Estimates for ideal, clean interfaces

Compound  Functional  Remark  Work of separation [J/m²]
hexagonal YGa2(10-11) covered by D022 NbGa3(001)  ML-predicted r2SCAN+rVV10  -  2.5
hexagonal AlN(10-10) covered by zircon-type TbVO4(110)  ML-predicted r2SCAN+rVV10  -  1.7
cubic CoSi(100) covered by tetragonal Ta2Si(211)  ML-predicted r2SCAN+rVV10  -  3.9
anti-Ruddlesden-Popper Ca4P2O(001) covered by rutile IrO2(110)  ML-predicted r2SCAN+rVV10  this method failed a lab check: work of separation  1.7
tetragonal K2HgO2(110) covered by orthorhombic Pt3Ge2(100)  ML-predicted r2SCAN+rVV10  this method failed a lab check: work of separation  1
tetragonal CoPt(001) covered by cubic ZrB12(100)  ML-predicted r2SCAN+rVV10  -  5
hexagonal Tm(0001) covered by Heusler Co2MnSn(100)  ML-predicted r2SCAN+rVV10  -  4.3
R-3m Bi3Se4(0001) on P213 PtAl(111)  ML-predicted r2SCAN+rVV10  -  1.5
C2/m CoGe(001) on C2/c LaNbO4(010)  ML-predicted r2SCAN+rVV10  this method failed a lab check: work of separation  1.1
TiO2(101) (P42/mnm) covered by orthorhombic PtSi(011)  ML-predicted r2SCAN+rVV10  this method failed a lab check: work of separation  1.5
orthorhombic SrZrO3(010) covered by pyrite-type PdAs2(100)  ML-predicted r2SCAN+rVV10  this method failed a lab check: work of separation  0.9
rock-salt LiF(100) covered by orthorhombic CrB(010)  ML-predicted r2SCAN+rVV10  this method failed a lab check: work of separation  1.6
Cu(001)–WB(110) (α-MoB type) interface  ML-predicted r2SCAN+rVV10  this method has passed no lab check, and failed one on pairs that react  3.2
monoclinic AlNbO4(001) covered by NiAs-type RhTe(10-10)  ML-predicted r2SCAN+rVV10  this method failed a lab check: work of separation  0.3
I41/a CaMoO4(112) on P42/nmc HfO2(100)  ML-predicted r2SCAN+rVV10  -  1
orthorhombic Cr3C2(101) covered by tetragonal Co2B(211)  ML-predicted r2SCAN+rVV10  -  4.4